Estimates from a network trained on simulations for known or invented materials

Na2MnAs2 in No. 134 by ML-r2SCAN meta-GGA -> minimum plasma frequency 0.91 eV
K2CuNpO6 in P4/n by ML-r²SCAN+U -> E(next same-spin CB) − E(lowest CB) 0.03 eV